Neural-network predictions for materials that may not exist (not calculations)

Ge26H24N2O10S2Zn (P-1) | ML-r2SCAN+rVV10 | effective mass of holes 3.00 mₑ
Sn<sub>7</sub>NbMg<sub>23</sub>Ba<sub>7</sub>N<sub>31</sub> (Cm) | ML-r2SCAN | effective mass of holes 3.5 mₑ
BiFe2TaO8 (Pm) | ML-r2SCAN+U | effective mass of holes 2.67 mₑ
Zn<sub>16</sub>Ag<sub>7</sub>TlB<sub>8</sub>O<sub>32</sub> (I-42m) | ML-r2SCAN | effective mass of holes 3.6 mₑ
Na<sub>2</sub>Rb<sub>2</sub>SiS<sub>4</sub> (C2/c) | ML-r2SCAN+rVV10 | effective mass of holes 3.3 mₑ
Ca<sub>3</sub>Ba<sub>5</sub>Te<sub>8</sub> (R-3m) | ML-r2SCAN+rVV10 | effective mass of holes 0.66 mₑ
Tl<sub>2</sub>Ge<sub>2</sub>S<sub>5</sub> (C2/c) | ML-HSE06 with spin-orbit coupling where it matters, averaged at 300 K, over all directions | average hole effective mass (HSE06) 1.42 mₑ
SnCa<sub>9</sub>TeH<sub>12</sub>O<sub>8</sub> (C2) | ML-r2SCAN | effective mass of holes 4.4 mₑ
ZrZnNaS<sub>4</sub> (Cm) | ML-r2SCAN | effective mass of holes 1.39 mₑ
BaMg4Te5 (P213) | ML-r2SCAN+rVV10 | effective mass of holes 1.42 mₑ
Ba3La6Y2MgSe16 (P-1) | ML-r2SCAN | effective mass of holes 1.35 mₑ
FeBa<sub>2</sub>TlO<sub>5</sub> (P3<sub>2</sub>21) | ML-r2SCAN+U | effective mass of holes 4.0 mₑ
Ag<sub>2</sub>GeSnSe<sub>4</sub> (Pmn2<sub>1</sub>) | ML-r2SCAN+rVV10 | effective mass of holes 0.70 mₑ
NaTh<sub>2</sub>As<sub>3</sub>O<sub>12</sub> (R-3c) | ML-r2SCAN | effective mass of holes 3.22 mₑ
Hf<sub>7</sub>RhBaO<sub>16</sub> (P1) | ML-r2SCAN | effective mass of holes 18.2 mₑ
NiCe<sub>3</sub>La<sub>9</sub>Cs<sub>11</sub>S<sub>26</sub> (P-1) | ML-r2SCAN+rVV10 | effective mass of holes 8.3 mₑ
Rb4Ge2BiBr11 (P42/m) | ML-r2SCAN+U+rVV10 | effective mass of holes 0.64 mₑ
BiLuO<sub>3</sub> (Cmcm) | ML-r2SCAN | effective mass of holes 1.54 mₑ
WFeDy<sub>3</sub>O<sub>6</sub>S<sub>3</sub> (P6<sub>3</sub>/m) | ML-r2SCAN | effective mass of holes 2.10 mₑ
Li2GaBTe4 (Pc) | an ML model of a calculation of effective masses (r2SCAN on HSE06's structure, without spin-orbit coupling) | avg. m<sub>h</sub>* 0.56 mₑ
P10H9FZr2O4 (P2) | ML-r2SCAN+rVV10 | effective mass of holes 2.12 mₑ
SrIn<sub>2</sub>S<sub>4</sub> (strontium indium sulfide) (Cmcm) | ML-r2SCAN+rVV10 | effective mass of holes 1.24 mₑ
Ag<sub>2</sub>CeCs<sub>2</sub>Te<sub>4</sub> (Pmn2<sub>1</sub>) | ML-r2SCAN+rVV10 | effective mass of holes 1.03 mₑ
ThAuCsSe<sub>3</sub> (Cmcm) | ML-r2SCAN+rVV10 | effective mass of holes 0.89 mₑ
FeMnAgO<sub>4</sub> (P-1) | ML-r2SCAN, averaged at 300 K, over all directions | avg. m<sub>h</sub>* 2.42 mₑ
WMoAl<sub>2</sub>Nb<sub>2</sub>O<sub>14</sub> (P-1) | ML-r2SCAN+rVV10 | effective mass of holes 5.8 mₑ
C<sub>6</sub>H<sub>6</sub>F<sub>4</sub>N<sub>2</sub>O<sub>3</sub> (P2<sub>1</sub>) | ML-r2SCAN+rVV10 | effective mass of holes 10.5 mₑ
C<sub>8</sub>H<sub>8</sub>F<sub>4</sub>I<sub>2</sub>N<sub>2</sub> (P2<sub>1</sub>/c) | ML-r2SCAN+rVV10 | effective mass of holes 5.1 mₑ
K<sub>2</sub>ZnF<sub>4</sub> (potassium tetrafluorozincate) (I4/mmm) | ML-r2SCAN | effective mass of holes 1.85 mₑ
Th<sub>3</sub>La<sub>9</sub>P<sub>8</sub>N<sub>10</sub>Cl<sub>3</sub> (P1) | ML-r2SCAN+rVV10 | effective mass of holes 1.85 mₑ
MoTl<sub>4</sub>S<sub>4</sub> (P-1) | ML-r2SCAN+rVV10 | effective mass of holes 1.52 mₑ
Li<sub>6</sub>Gd(BO<sub>3</sub>)<sub>3</sub> (lithium gadolinium borate) (P2<sub>1</sub>/c) | ML-r2SCAN | effective mass of holes 5.9 mₑ